Estimated by a model fitted to DFT

Task: estimate the estimated HSE06 result for B on N's site next to Ge on B's site in h-BN [P63/mmc].
Answer: binding energy (positive if they attract) (B_N(-1) + Ge_B(+1) → B_N–Ge_B(0)) 2.72 eV

Q: What does ML-estimated HSE06 give for a Ga atom occupying an As site beside C replacing a Ga atom in cubic GaAs?
A: The binding energy (Fermi level at mid-gap) is 1.62 eV.

Q: What does ML-HSE06 give for C on O's site next to Se on O's site in α-Al2O3?
A: The binding energy (positive if they attract) (Fermi level at the valence band's top) is -2.36 eV.

Q: What does estimated HSE06 give for Mn at an interstitial site directly beside the W-on-Zr substitution in monoclinic ZrO2?
A: The energy released by the reaction W_Zr(+2) + Mn_i(+3) → W_Zr–Mn_i(+5) is -0.8 eV.